Estimates from a network trained on simulations for materials that may not exist (not first-principles results):

[ML-r2SCAN+rVV10] K₂LaNpTe₄ in P2/m, no. 10: effective mass (holes) = 1.1 m0
[ML-r2SCAN+rVV10] O₆H₇N₃ in P2₁/c, no. 14: effective mass (holes) = 14 m0
[ML-r²SCAN] Ge2BiB5H4O8 in Cmmm: effective mass (holes) = 1.0 m0
[ML-r2SCAN+rVV10] N8H5KO4 in Pca21: effective mass (holes) = 15 m0
[ML-r2SCAN+U] Cu₃NiAs₆PdO₁₅ in P2₁, no. 4: effective mass (holes) = 9 m0
[ML-r²SCAN] CuAsHfS₄ in P312, no. 149: effective mass (holes) = 0.9 m0
[ML-r²SCAN] Ca₄V₂GaFeO₁₂ in Cm, no. 8: effective mass (holes) = 2.4 m0
[ML-r2SCAN+rVV10] Rb2NaLaAs2 in P2221: effective mass (holes) = 1.5 m0
[ML-r2SCAN+rVV10, averaged at 300 K] InSiAsO₆ in P312, no. 149: ⟨mh*⟩ = 4 m0
[ML-r2SCAN+rVV10] SbSCl in Pnma, no. 62: effective mass (holes) = 1.2 m0
[ML-r2SCAN+rVV10] C₁₁H₁₂N₄ in P-1, no. 2: effective mass (holes) = 7 m0
[ML-r²SCAN] Ra2GeOF6 in Cc: effective mass (holes) = 8 m0
[ML-r²SCAN] NaK₂LuV₂O₈ in P-3m1, no. 164: effective mass (holes) = 4 m0
[ML-r²SCAN] RuCd₄O(BO₃)₃ in Cm, no. 8: effective mass (holes) = 8 m0
[ML-r²SCAN] ZnSiO₃ in Ibam, no. 72: effective mass (holes) = 3 m0
[ML-HSE06 with spin-orbit coupling where it matters, averaged at 300 K, over all directions] MnCa₂Pb₄S₇ in C2/m, no. 12, carriers: holes: avg. mh* at the HSE06 level = 0.4 m0
[ML-r2SCAN+rVV10, averaged at 300 K] ScO(NO₃) in I4/m, no. 87: ⟨mh*⟩ = 4 m0
[ML-r²SCAN] LiBe₄Cd₃Sn₆As₁₃ in I-42m, no. 121: effective mass (holes) = 0.3 m0
[ML-r²SCAN] Lu₆TeO₁₂ in P2, no. 3: effective mass (holes) = 6 m0
[ML-r2SCAN+rVV10] Cs₂LaLuS₄ in P-3m1, no. 164: effective mass (holes) = 1.4 m0
[ML-r2SCAN+rVV10] C₃H₆NO₅PZn in P2₁/c, no. 14: effective mass (holes) = 8 m0
[ML-r²SCAN] Mg₃Zr₂VN₆ in P-1, no. 2: effective mass (holes) = 3.0 m0
[ML-r²SCAN] CuK₂F₁₂ in Pm, no. 6: effective mass (holes) = 14 m0
[ML-r²SCAN] BaRa₈Sr₇Si₈O₃₂ in R-3m, no. 166: effective mass (holes) = 6 m0